Machine-learning estimates, not calculations

crystal  space group  case  functional  remark  result
AlAs  -  W<sub>i</sub> migration, q=+1  ML-estimated r²SCAN  -  migration barrier 1.47 eV
wurtzite ZnO  P63mc  Fe on Zn's site next to Mn on Zn's site  surrogate HSE  -  pairing energy (isolated defects minus complex) for E<sub>F</sub> at the CBM 0.19 eV
rutile TiO<sub>2</sub>  P4<sub>2</sub>/mnm  defect pair of an arsenic atom occupying a titanium lattice site and an aluminum atom occupying a titanium lattice site (AsTi–AlTi)  surrogate HSE  -  pairing energy (isolated defects minus complex) for Al<sub>Ti</sub><sup>•</sup> + As<sub>Ti</sub><sup>•</sup> ⇌ (Al<sub>Ti</sub>-As<sub>Ti</sub>)<sup>••</sup> 0.17 eV
4H-SiC  P6<sub>3</sub>mc  defect pair of a vanadium atom occupying a silicon lattice site and a sodium atom occupying a silicon lattice site  ML-HSE  -  pairing energy (isolated defects minus complex) for E<sub>F</sub> at the VBM 0.35 eV
molybdenite (MoS<sub>2</sub>)  P6<sub>3</sub>/mmc  defect pair of an yttrium atom occupying a molybdenum lattice site and a magnesium atom occupying a molybdenum lattice site (YMo–MgMo)  surrogate HSE  shallow levels aren't counted  (-1/0) charge transition level above the VBM 0.08 eV
MgO  -  defect pair of the magnesium self-interstitial and a sulfur atom occupying an oxygen lattice site (Mg<sub>i</sub>–S<sub>O</sub>)  estimated HSE  -  pairing energy (isolated defects minus complex) for S<sub>O</sub><sup>×</sup> + Mg<sub>i</sub><sup>×</sup> ⇌ (S<sub>O</sub>-Mg<sub>i</sub>)<sup>×</sup> 0.52 eV
Ge  -  interstitial vanadium diffusion, q=+3  surrogate HSE  -  migration barrier 1.23 eV
m-ZrO<sub>2</sub>  -  defect pair of hydrogen in an interstitial position and a tungsten atom occupying a zirconium lattice site (H<sub>i</sub>–W<sub>Zr</sub>)  estimated HSE  shallow levels aren't counted  (-2/-1) charge transition level below the CBM 0.26 eV
bixbyite In<sub>2</sub>O<sub>3</sub>  -  defect pair of a manganese atom occupying an indium lattice site and a gallium atom occupying an indium lattice site (MnIn–GaIn)  surrogate HSE  -  pairing energy (isolated defects minus complex) for E<sub>F</sub> at the CBM 0.01 eV
bixbyite Y<sub>2</sub>O<sub>3</sub>  -  defect pair of the yttrium vacancy and an arsenic atom occupying an oxygen lattice site (VY–AsO)  estimated HSE  shallow levels aren't counted  (0/+2) charge transition level above the VBM 2.44 eV
AlN  -  defect pair of chlorine in an interstitial position and a silicon atom occupying a nitrogen lattice site (Cl<sub>i</sub>–Si<sub>N</sub>)  ML-predicted HSE  -  pairing energy (isolated defects minus complex) for neutral pair from neutral constituents 2.71 eV
ZrHfO<sub>4</sub>  Pc  defect pair of an indium atom occupying a zirconium lattice site and a beryllium atom occupying a zirconium lattice site (InZr–BeZr), ordered mixed crystal  ML-HSE  -  pairing energy (isolated defects minus complex) for Be<sub>Zr</sub>′′ + In<sub>Zr</sub>′ ⇌ (Be<sub>Zr</sub>-In<sub>Zr</sub>)′′′ -0.05 eV
Si  -  defect pair of lithium in an interstitial position and boron on a lattice site (Li<sub>i</sub>–B<sub>Si</sub>)  surrogate HSE  -  pairing energy (isolated defects minus complex) for E<sub>F</sub> at midgap 0.34 eV
monoclinic HfO<sub>2</sub>  P2<sub>1</sub>/c  defect pair of sodium in an interstitial position and a zirconium atom occupying a hafnium lattice site (Na<sub>i</sub>–Zr<sub>Hf</sub>)  ML-HSE  -  pairing energy (isolated defects minus complex) for neutral pair from neutral constituents 0.33 eV
low quartz (SiO<sub>2</sub>)  -  defect pair of the oxygen self-interstitial and a fluorine atom occupying an oxygen lattice site (O<sub>i</sub>–F<sub>O</sub>)  ML-HSE  shallow levels aren't counted  (-1/0) charge transition level above the VBM 2.4 eV
β-Ga<sub>2</sub>O<sub>3</sub>  -  defect pair of fluorine in an interstitial position and a zirconium atom occupying a gallium lattice site (F<sub>i</sub>–Zr<sub>Ga</sub>)  ML-predicted HSE  -  pairing energy (isolated defects minus complex) for neutral pair from neutral constituents 3.81 eV
β-Si<sub>3</sub>N<sub>4</sub>  -  defect pair of the silicon vacancy and an iodine atom occupying a nitrogen lattice site (VSi–IN)  ML-estimated HSE  shallow levels aren't counted  (-2/0) charge transition level above the VBM 3.17 eV
sapphire (Al<sub>2</sub>O<sub>3</sub>)  -  defect pair of the aluminum vacancy and a strontium atom occupying an aluminum lattice site (VAl–SrAl)  ML-HSE  -  pairing energy (isolated defects minus complex) for Sr<sub>Al</sub><sup>•</sup> + V<sub>Al</sub><sup>•</sup> ⇌ (Sr<sub>Al</sub>-V<sub>Al</sub>)<sup>••</sup> 2.29 eV
GaAs  F-43m  F migration by the vacancy mechanism, zinc-blende, on As's site, paired with a vacancy of As, charge +3  surrogate r²SCAN  -  migration barrier 2.25 eV
C  Fd-3m  As on C's site next to Ga on C's site  ML-estimated HSE  -  pairing energy (isolated defects minus complex) for neutral pair from neutral constituents 3.94 eV
hexagonal La<sub>2</sub>O<sub>3</sub>  P-3m1  defect pair of a zirconium atom occupying a lanthanum lattice site and a lutetium atom occupying a lanthanum lattice site (ZrLa–LuLa)  ML-predicted HSE  -  pairing energy (isolated defects minus complex) for neutral pair from neutral constituents 0.16 eV
2H-WS<sub>2</sub>  P6<sub>3</sub>/mmc  defect pair of an iodine atom occupying a sulfur lattice site and a cadmium atom occupying a tungsten lattice site (IS–CdW)  estimated HSE  -  pairing energy (isolated defects minus complex) for Cd<sub>W</sub>′ + I<sub>S</sub><sup>•</sup> ⇌ (Cd<sub>W</sub>-I<sub>S</sub>)<sup>×</sup> 0.85 eV
alpha-SnO  -  defect pair of fluorine in an interstitial position and a copper atom occupying a tin lattice site (F<sub>i</sub>–Cu<sub>Sn</sub>)  surrogate HSE  -  pairing energy (isolated defects minus complex) for Cu<sub>Sn</sub><sup>×</sup> + F<sub>i</sub><sup>•</sup> ⇌ (Cu<sub>Sn</sub>-F<sub>i</sub>)<sup>•</sup> 0.53 eV
GaN  -  defect pair of a tellurium atom occupying a nitrogen lattice site and a strontium atom occupying a gallium lattice site (TeN–SrGa)  ML-HSE  -  pairing energy (isolated defects minus complex) for Sr<sub>Ga</sub>′ + Te<sub>N</sub><sup>•</sup> ⇌ (Sr<sub>Ga</sub>-Te<sub>N</sub>)<sup>×</sup> 0.64 eV
zinc-blende SiGe  -  defect pair of a nitrogen atom occupying a germanium lattice site and a carbon atom occupying a silicon lattice site (NGe–CSi), ordered mixed crystal  ML-estimated HSE  -  pairing energy (isolated defects minus complex) for C<sub>Si</sub><sup>×</sup> + N<sub>Ge</sub><sup>×</sup> ⇌ (C<sub>Si</sub>-N<sub>Ge</sub>)<sup>×</sup> 0.37 eV
InGaZnO4  P2/m  Al on Ga's site next to Fe on Zn's site, an ordered alloy  estimated HSE  -  pairing energy (isolated defects minus complex) for E<sub>F</sub> at the VBM 0 eV
h-BN  P63/mmc  C on B's site next to Mg on B's site  surrogate HSE  -  pairing energy (isolated defects minus complex) for C<sub>B</sub><sup>•</sup> + Mg<sub>B</sub><sup>×</sup> ⇌ (C<sub>B</sub>-Mg<sub>B</sub>)<sup>•</sup> 1.13 eV
zinc-blende GaP  F-43m  W on Ga's site next to a vacancy of Ga  ML-HSE  -  pairing energy (isolated defects minus complex) for neutral pair from neutral constituents 2.21 eV
CuAu-I ordered InGaAs2  P-4m2  Re on Ga's site next to Zr on In's site, an ordered alloy  ML-HSE  -  pairing energy (isolated defects minus complex) for Re<sub>Ga</sub><sup>•</sup> + Zr<sub>In</sub><sup>•</sup> ⇌ (Re<sub>Ga</sub>-Zr<sub>In</sub>)<sup>••</sup> -0.14 eV
CaF2  Fm-3m  Cd on Ca's site next to In on Ca's site  ML-predicted HSE  shallow levels aren't counted  (-1/+1) charge transition level above the VBM 7.57 eV
cubic BAs  F-43m  Re on B's site next to interstitial As  ML-estimated HSE  -  pairing energy (isolated defects minus complex) for Re<sub>B</sub><sup>•</sup> + As<sub>i</sub>′ ⇌ (Re<sub>B</sub>-As<sub>i</sub>)<sup>×</sup> 1.6 eV
alpha-quartz GeO<sub>2</sub>  P3<sub>1</sub>21  defect pair of an yttrium atom occupying a germanium lattice site and a beryllium atom occupying a germanium lattice site (YGe–BeGe)  ML-estimated HSE  shallow levels aren't counted  (-2/-1) charge transition level above the VBM 3.57 eV